Learned estimates of DFT results for real and hypothetical materials (not first-principles results):

[ML-GW (G₀W₀@r2SCAN)] AsCdP (#156): estimated least direct gap with spin-orbit coupling = 1.82 eV
[ML-HSE06] AgLiRbSb (#11): estimated least direct gap with spin-orbit coupling = 1.46 eV
[ML-r2SCAN] Mg₂N₄PaY (#10): estimated least direct gap with spin-orbit coupling = 1.87 eV
[ML-HSE06] AlCrO4F (P212121): estimated least direct gap with spin-orbit coupling = 3.76 eV